Estimates for ideal, clean interfaces

1. CdSnP$_{2}$(110) on PrSF(001): ML-estimated r2SCAN+rVV10 work of interfacial separation 0.62 J m-2
2. CuAu(101) on Ta2O5(100) (B-type pentoxide structure): ML-estimated r2SCAN+rVV10 (remark: this method failed a lab check: a work of adhesion's change between two substrates) work of separation (WoS) 0.82 J m-2
3. Ca$_{3}$SiO(110) on SnSe$_{2}$(0001): ML-estimated r2SCAN+rVV10 work of interfacial separation 1.35 J m-2
4. ZrPtGe(001) on Mg$_{2}$Si(111): ML-estimated r2SCAN+rVV10 (remark: this method failed a lab check: work of separation) work of interfacial separation 2.08 J m-2
5. Cu(111)/CaTiO$_{3}$(100) stack: ML-estimated r2SCAN+rVV10 (remark: this method failed a lab check: a work of adhesion's change between two substrates) work of separation (WoS) 0.89 J m-2
6. Mo$_{3}$Te$_{4}$(11-20) on Pt$_{2}$Si(100): ML-estimated r2SCAN+rVV10 work of interfacial separation 1.11 J m-2
7. ScCl$_{3}$(0001) on 4H SiC(0001)A: ML-estimated r2SCAN+rVV10 work of interfacial separation 0.34 J m-2
8. P4/mmm TiAl(110) on Fm-3m PbTe(100): ML-estimated r2SCAN+rVV10 (remark: this method failed a lab check: work of separation) work of interfacial separation 1.44 J m-2
9. Fd-3m HfW2(100) on P4/mbm Nb3Si2(100): ML-estimated r2SCAN+rVV10 work of interfacial separation 4.85 J m-2
10. AlB2-type YSi$_{2}$(10-11) on ilmenite-type CaSnO$_{3}$(01-12): ML-estimated r2SCAN+rVV10 (remark: this method failed a lab check: work of separation) work of interfacial separation 1.45 J m-2
11. Pnma Co2Si(001) on Fd-3m LaRh2(111): ML-estimated r2SCAN+rVV10 work of interfacial separation 3.07 J m-2
12. TbZn(100) on BaHfN$_{2}$(001): ML-estimated r2SCAN+rVV10 (remark: this method failed a lab check: work of separation) work of interfacial separation 1.4 J m-2
13. Pm-3n Mo3Si(110) on Fd-3m LiZn(110): ML-estimated r2SCAN+rVV10 work of interfacial separation 3.22 J m-2
14. Ba(110)/BaSO$_{4}$(100) stack: ML-estimated r2SCAN+rVV10 (remark: this method failed a lab check: a work of adhesion's change between two substrates) work of separation (WoS) 0.9 J m-2
15. MnAs(10-10) on V$_{2}$AlC(0001): ML-estimated r2SCAN+rVV10 work of interfacial separation 3.13 J m-2
16. Hf$_{3}$Ge$_{2}$(110) on WC(10-11): ML-estimated r2SCAN+rVV10 work of interfacial separation 4.27 J m-2
17. Ama2 Sr2GeSe4(010) on Pm-3m CsAu(110): ML-estimated r2SCAN+rVV10 work of interfacial separation 0.6 J m-2
18. TaMoN(001) on BaCu$_{2}$S$_{2}$(001): ML-estimated r2SCAN+rVV10 (remark: this method failed a lab check: work of separation) work of interfacial separation 1.5 J m-2
19. RuS$_{2}$(100) on CaCN$_{2}$(11-20): ML-estimated r2SCAN+rVV10 work of interfacial separation 0.7 J m-2
20. Pm-3m ScRh3(110) on P6/mmm YSi2(10-10): ML-estimated r2SCAN+rVV10 work of interfacial separation 4.48 J m-2
21. Pt(111)/LiYF$_{4}$(112) stack: ML-estimated r2SCAN+rVV10 (remark: this method failed a lab check: a work of adhesion's change between two substrates) work of separation (WoS) 0.52 J m-2
22. PdCoO$_{2}$(0001) on IrF$_{3}$(10-14): ML-estimated r2SCAN+rVV10 (remark: this method failed a lab check: work of separation) work of interfacial separation 3.07 J m-2
23. Fd-3m PrMg2(111) on P63/mmc Ti(0001): ML-estimated r2SCAN+rVV10 work of interfacial separation 2.61 J m-2
24. W$_{5}$Si$_{3}$(101) on NbRh$_{3}$(111): ML-estimated r2SCAN+rVV10 work of interfacial separation 4.99 J m-2
25. Bi$_{4}$Se$_{3}$(0001) on RuSb$_{2}$(110): ML-estimated r2SCAN+rVV10 (remark: this method failed a lab check: work of separation) work of interfacial separation 0.44 J m-2
26. Ni$_{3}$Si(100) on YCo$_{5}$(0001): ML-estimated r2SCAN+rVV10 work of interfacial separation 4.43 J m-2
27. Bi$_{12}$GeO$_{20}$(100) on SnTe(100): ML-estimated r2SCAN+rVV10 work of interfacial separation 0.62 J m-2
28. HfRu(110) on RuO$_{2}$(110): ML-estimated r2SCAN+rVV10 work of interfacial separation 4.33 J m-2
29. YAg(111) on HfB$_{12}$(111): ML-estimated r2SCAN+rVV10 work of interfacial separation 3.88 J m-2
30. R-3m TlErS2(0001) on R-3m Sr2NI(0001): ML-estimated r2SCAN+rVV10 work of interfacial separation 0.27 J m-2
31. ZrTe$_{3}$(10-1) on IrGe$_{4}$(0001): ML-estimated r2SCAN+rVV10 work of interfacial separation 1.07 J m-2
32. Fm-3m Tl2PtCl6(110) on Amm2 BaTiO3(010): ML-estimated r2SCAN+rVV10 work of interfacial separation 0.4 J m-2